Estimated by a model fitted to DFT

When a TbAs(100) (Fm-3m)/TiN(100) (Fm-3m) junction is calculated with surrogate r2SCAN+rVV10, the interfacial work of separation is 1.17 J/m2.
When a NbTe2(20-1) (C2/m)/Ir(111) (Fm-3m) junction is calculated with surrogate r2SCAN+rVV10, the interfacial work of separation is 1.67 J/m2.
We ran surrogate r2SCAN+rVV10 on Pt3Sn(111) on a Sc-terminated ScB2(0001) (aluminium diboride type) substrate (remark: this method has passed no lab check, and failed one on pairs that react) and found that its interfacial work of separation is 4.34 J/m2.
When a Ca2Ge(100) (Pnma)/Fe2O3(0001) (R-3c) junction is calculated with surrogate r2SCAN+rVV10, the interfacial work of separation is 3.15 J/m2.
We ran surrogate r2SCAN+rVV10 on an InSe(0001) (R3m)/SnS2(0001) (P-3m1) junction and found that its interfacial work of separation is 0.2 J/m2.
We ran surrogate r2SCAN+rVV10 on P-31c Ti3O(10-10) on P-3m1 ThCu2P2(0001) (remark: this method failed a lab check: work of separation) and found that its interfacial work of separation is 2.7 J/m2.
When a PdCu3(100) (Pm-3m)/SrSnO3(010) (Pnma) junction is calculated with surrogate r2SCAN+rVV10 (remark: this method failed a lab check: work of separation), the interfacial work of separation is 1.86 J/m2.
When a Cu(100) (Fm-3m)/Pt2Ge(10-10) (P-62m) junction is calculated with surrogate r2SCAN+rVV10, the interfacial work of separation is 3.26 J/m2.
We ran surrogate r2SCAN+rVV10 on a NiAl(110) (Pm-3m)/AuSn(0001) (P6_3/mmc) junction and found that its interfacial work of separation is 2.28 J/m2.
We ran surrogate r2SCAN+rVV10 on a Zr3Te(100) (I-4)/CuS2(100) (Pa-3) junction and found that its interfacial work of separation is 4.09 J/m2.
We ran surrogate r2SCAN+rVV10 on a TiTc(110) (Pm-3m)/CdSnAs2(110) (I-42d) junction (remark: this method failed a lab check: work of separation) and found that its interfacial work of separation is 2.77 J/m2.
We ran surrogate r2SCAN+rVV10 on a HoS(100) (Fm-3m)/AlSb(100) (F-43m) junction (remark: this method failed a lab check: work of separation) and found that its interfacial work of separation is 1.08 J/m2.
We ran surrogate r2SCAN+rVV10 on a TaSi2(10-10) (P6_422)/Mo(100) (Im-3m) junction and found that its interfacial work of separation is 5.05 J/m2.
We ran surrogate r2SCAN+rVV10 on a Ta(110) (Im-3m)/RbLaSe2(0001) (R-3m) junction (remark: this method failed a lab check: work of separation) and found that its interfacial work of separation is 0.29 J/m2.
When a RbHoO2(0001) (R-3m)/InSe(0001) (P-6m2) junction is calculated with surrogate r2SCAN+rVV10, the interfacial work of separation is 0.28 J/m2.
When a Pd7Se2(001) (P2_1/c)/TiH2(101) (I4/mmm) junction is calculated with surrogate r2SCAN+rVV10, the interfacial work of separation is 2.16 J/m2.
When a Ta2Se(001) (P4/nmm)/Ta4N5(001) (I4/m) junction is calculated with surrogate r2SCAN+rVV10, the interfacial work of separation is 1.07 J/m2.
We ran surrogate r2SCAN+rVV10 on I4/mmm Gd2BiO2(001) on Fm-3m Yb(100) and found that its interfacial work of separation is 2.54 J/m2.
We ran surrogate r2SCAN+rVV10 on P63/mmc Pt2B(0001) on P41212 SiO2(001) (remark: this method failed a lab check: work of separation) and found that its interfacial work of separation is 1.64 J/m2.
We ran surrogate r2SCAN+rVV10 on Pnma PtSi(101) on I-42d CdSiAs2(110) (remark: this method failed a lab check: work of separation) and found that its interfacial work of separation is 1.68 J/m2.
We ran surrogate r2SCAN+rVV10 on Im-3m Fe(110) on Pn-3m SiC2N4(110) (remark: this method failed a lab check: work of separation) and found that its interfacial work of separation is 0.74 J/m2.
When a Ti5Si3(10-10) (P6_3/mcm)/SiO2(100) (I-42d) junction is calculated with surrogate r2SCAN+rVV10 (remark: this method failed a lab check: work of separation), the interfacial work of separation is 3.18 J/m2.
We ran surrogate r2SCAN+rVV10 on a Pb(100) (Fm-3m)/SrMoO4(001) (I4_1/a) junction (remark: this method failed a lab check: work of separation) and found that its interfacial work of separation is 0.36 J/m2.
We ran surrogate r2SCAN+rVV10 on a ThIr5(11-21) (P6/mmm)/LaMg3(111) (Fm-3m) junction and found that its interfacial work of separation is 3.92 J/m2.